crystalline Nb3W gate electrode on a-Al2O3 by ML-r2SCAN meta-GGA (remark: a learned potential made the glass; this method failed a lab check) → effective work function 4.03 eV
crystalline Ti3Pt gate electrode on a-HfSiO4 by ML-r2SCAN meta-GGA (remark: a learned potential made the glass; this method failed a lab check) → effective work function 4.05 eV
MoRu gate electrode on a-HfSiO4 by ML-r2SCAN meta-GGA (remark: a learned potential made the glass; this method failed a lab check) → effective work function 4.30 eV
VRe gate electrode on a-ZrO2 by ML-r2SCAN meta-GGA (remark: a learned potential made the glass; this method failed a lab check) → effective work function 4.05 eV